Estimated by a model fitted to DFT

Calculations on the orthorhombic Rh2S3 (100)/cubic Ca4Al6O13 (100) interface with ML-estimated r²SCAN+rVV10 yield a separation work of 0.78 J/m2.
Calculations on the hexagonal Cr2AlC (0001)/orthorhombic V2C (110) interface with ML-estimated r²SCAN+rVV10 yield a separation work of 5.11 J/m2.
Calculations on AgMg (110) on SnO2 (100) (rutile structure) with ML-estimated r²SCAN+rVV10 (remark: this method failed a lab check: a work of adhesion's change between two substrates) yield an ideal work of separation (W_sep) of 1.84 J/m2.
Calculations on the cubic HfIr3 (100)/hexagonal Ti2GaN (10-11) interface with ML-estimated r²SCAN+rVV10 yield a separation work of 4.63 J/m2.